Machine-learning estimates, not calculations

1. Td-TaIrTe4(001) on a hexagonal WS2(0001) substrate: ML-predicted r²SCAN+rVV10 (remark: this method failed a lab check: work of separation) work of interfacial separation 0.26 J/m^2
2. cubic Mo3Si(100) on a hexagonal BaNiO3(11-20) substrate: ML-predicted r²SCAN+rVV10 (remark: this method failed a lab check: work of separation) work of interfacial separation 3.51 J/m^2
3. rock-salt PaAs(100) on a MAX-phase Ti2AlN(0001) substrate: ML-predicted r²SCAN+rVV10 work of interfacial separation 3.19 J/m^2
4. Au(111) on top of Li2O(110): ML-predicted r²SCAN+rVV10 (remark: this method failed a lab check: a work of adhesion's change between two substrates) work of separation (WoS) 0.91 J/m^2
5. cubic ScPd3(100) on a bcc V(100) substrate: ML-predicted r²SCAN+rVV10 work of interfacial separation 4.11 J/m^2
6. tetragonal CuAl2(110) on a monoclinic BiSe2(100) substrate: ML-predicted r²SCAN+rVV10 (remark: this method failed a lab check: work of separation) work of interfacial separation 1.45 J/m^2
7. fcc Pt(111) on a tetragonal TiAl(001) substrate: ML-predicted r²SCAN+rVV10 work of interfacial separation 6.34 J/m^2
8. cubic HoTl(100) on a β-SiB3(110) substrate: ML-predicted r²SCAN+rVV10 (remark: this method failed a lab check: work of separation) work of interfacial separation 3.44 J/m^2
9. Pm-3n V3Sb(100) on Pm-3m Ca3PN(110): ML-predicted r²SCAN+rVV10 (remark: this method failed a lab check: work of separation) work of interfacial separation 2.09 J/m^2
10. orthorhombic Hf3AlN(001) on a L21 Co2FeGa(100) substrate: ML-predicted r²SCAN+rVV10 work of interfacial separation 4.42 J/m^2
11. orthorhombic Cu3Sn(100) on an ε-ZnO2H2(010) substrate: ML-predicted r²SCAN+rVV10 (remark: this method failed a lab check: work of separation) work of interfacial separation 1.13 J/m^2
12. cubic Laves phase NdPt2(100) on an orthorhombic Cr3C2(001) substrate: ML-predicted r²SCAN+rVV10 work of interfacial separation 3.93 J/m^2
13. I41/amd YPO4(100) on Pnma SnS(100): ML-predicted r²SCAN+rVV10 work of interfacial separation 0.38 J/m^2
14. hexagonal TaB2(10-12) on a tetragonal HgCdTe2(112) [zincblende (110)] substrate: ML-predicted r²SCAN+rVV10 (remark: this method failed a lab check: work of separation) work of interfacial separation 2 J/m^2
15. tetragonal HfH2(112) on a monoclinic HfZrO4(001) [ferroelectric hafnia (100)] substrate: ML-predicted r²SCAN+rVV10 (remark: this method failed a lab check: work of separation) work of interfacial separation 1.65 J/m^2
16. tetragonal Co2B(110) on a cubic ZrRh3(110) substrate: ML-predicted r²SCAN+rVV10 work of interfacial separation 4.05 J/m^2
17. hexagonal NdGa2(0001) on an orthorhombic TiGe2(010) substrate: ML-predicted r²SCAN+rVV10 work of interfacial separation 2.42 J/m^2
18. fcc Cu(100) on a hexagonal Li3P(0001) substrate: ML-predicted r²SCAN+rVV10 (remark: this method failed a lab check: work of separation) work of interfacial separation 1.23 J/m^2
19. CsCl-type TbZn(110) on a fcc Au(111) substrate: ML-predicted r²SCAN+rVV10 work of interfacial separation 2.8 J/m^2
20. C40 TaGe2(0001) on a monoclinic MoO2(10-1) substrate: ML-predicted r²SCAN+rVV10 work of interfacial separation 1.79 J/m^2
21. hexagonal GaN(11-20) on a NaCl-type LuN(100) substrate: ML-predicted r²SCAN+rVV10 work of interfacial separation 1.14 J/m^2
22. L21 Co2FeSi(111) on a tetragonal CdSiAs2(110) substrate: ML-predicted r²SCAN+rVV10 (remark: this method failed a lab check: work of separation) work of interfacial separation 2.92 J/m^2
23. P-421c Pd4Se(001) on F-43m GaP(110): ML-predicted r²SCAN+rVV10 (remark: this method failed a lab check: work of separation) work of interfacial separation 2.56 J/m^2
24. tetragonal ZrSiS(001) on a cubic AcH2(110) substrate: ML-predicted r²SCAN+rVV10 work of interfacial separation 1.29 J/m^2
25. CsCl-type NdHg(100) on a cubic TiC(100) substrate: ML-predicted r²SCAN+rVV10 work of interfacial separation 2.16 J/m^2
26. tetragonal CuInSe2(101) on a cubic NaBr(110) substrate: ML-predicted r²SCAN+rVV10 work of interfacial separation 0.28 J/m^2
27. antiperovskite K3OI(110) on a rhombohedral ZnSnF6(01-12) substrate: ML-predicted r²SCAN+rVV10 work of interfacial separation 0.54 J/m^2
28. P-3m1 La2O3(0001) on I4/mmm Bi2O2Te(101): ML-predicted r²SCAN+rVV10 work of interfacial separation 0.46 J/m^2
29. cubic CoGa(110) on a CrB-type NiB(111) substrate: ML-predicted r²SCAN+rVV10 work of interfacial separation 3.55 J/m^2
30. trigonal TiSe2(0001) on a spinel Ag2MoO4(110) substrate: ML-predicted r²SCAN+rVV10 (remark: this method failed a lab check: work of separation) work of interfacial separation 0.5 J/m^2
31. tetragonal MoO2(001) on a ferroelectric orthorhombic ZrO2(100) substrate: ML-predicted r²SCAN+rVV10 (remark: this method failed a lab check: work of separation) work of interfacial separation 3.11 J/m^2
32. orthorhombic Si2CN4(100) on a rhombohedral RbHoO2(10-14) substrate: ML-predicted r²SCAN+rVV10 work of interfacial separation 1.16 J/m^2